Estimated by a model fitted to DFT

Within surrogate r2SCAN+rVV10, the Ba₂ZnN₂(110) [I4/mmm]/InP(110) [F4̄3m] interface is found to have a work of separation of 0.9 J/m².
Within surrogate r2SCAN+rVV10, the TiN(100) [Fm3̄m]/MoC(112̄0) [P6̄m2] interface is found to have a work of separation of 2.35 J/m².
Within surrogate r2SCAN+rVV10, the C(111) [Fd3̄m]/InS(010) [Pnnm] interface is found to have a work of separation of 3.13 J/m².
Within surrogate r2SCAN+rVV10, a film of Ir(001) on Sc-terminated ScB₂(0001) (remark: this method has passed no lab check, and failed one on pairs that react) is found to have a work of separation of 5.99 J/m².
Within surrogate r2SCAN+rVV10, the Pt₂Ge₃(001) [Pnma]/BaHI(001) [P4/nmm] interface (remark: this method failed a lab check: work of separation) is found to have a work of separation of 0.34 J/m².
Within surrogate r2SCAN+rVV10, the PtAl(100) [P2₁3]/Ru₇B₃(101̄0) [P6₃mc] interface is found to have a work of separation of 3.43 J/m².
Within surrogate r2SCAN+rVV10, the MoO₂(010) [P2₁/c]/Sc₂C(101̄0) [P3̄m1] interface is found to have a work of separation of 2.64 J/m².
Within surrogate r2SCAN+rVV10, the HfMo₂(100) [Fd3̄m]/NbIr(100) [P4/mmm] interface is found to have a work of separation of 5.59 J/m².
Within surrogate r2SCAN+rVV10, a film of Ce(111) on rock salt-structured TaN(001) (remark: this method has passed no lab check, and failed one on pairs that react) is found to have a work of separation of 2.66 J/m².
Within surrogate r2SCAN+rVV10, the Bi₂O₂Se(103) [I4/mmm]/BAs(110) [F4̄3m] interface is found to have a work of separation of 0.91 J/m².
Within surrogate r2SCAN+rVV10, the AgAlO₂(101̄0) [P6₃/mmc]/PdSe₂(001) [Pbca] interface is found to have a work of separation of 0.42 J/m².
Within surrogate r2SCAN+rVV10, P-31c Ti3O(0001) on P63mc BeO(0001)A (remark: this method failed a lab check: work of separation) is found to have a work of separation of 3.59 J/m².